Surrogate-model predictions

hexagonal BaAg5 (0001) on top of face-centered cubic Au (100)
functional: estimated r2SCAN+rVV10
work of interfacial separation: 2.41 J/m2

D03-ordered Fe3Al (100) on top of zircon-type ZrSiO4 (110)
functional: estimated r2SCAN+rVV10
remark: this method failed a lab check: work of separation
work of interfacial separation: 1.36 J/m2

Pnma Fe3C(010) on P-31m CaSb2O6(11-20)
functional: estimated r2SCAN+rVV10
remark: this method failed a lab check: work of separation
work of interfacial separation: 3.51 J/m2

hexagonal Ru (10-10) on top of CsCl-type YAg (110)
functional: estimated r2SCAN+rVV10
work of interfacial separation: 3.74 J/m2

I-42d CuInS2(110) on Cmce BaB2Se6(001)
functional: estimated r2SCAN+rVV10
work of interfacial separation: 0.34 J/m2

cubic ScAl3 (111) on top of hexagonal WC (11-20)
functional: estimated r2SCAN+rVV10
work of interfacial separation: 4.1 J/m2

P6/mmm YCu5(10-10) on I4/mcm Co2B(101)
functional: estimated r2SCAN+rVV10
work of interfacial separation: 3.55 J/m2

hexagonal Zr (10-10) on top of orthorhombic Rb2S3 (110)
functional: estimated r2SCAN+rVV10
remark: this method failed a lab check: work of separation
work of interfacial separation: 2.46 J/m2